Surrogate-model predictions

formula; case; functional; binding energy for E_F pinned at the conduction band's bottom [eV]
monoclinic HfO2; nearest-neighbor pair of a scandium atom occupying a hafnium site and beryllium substituting for hafnium; ML-HSE06; -0.24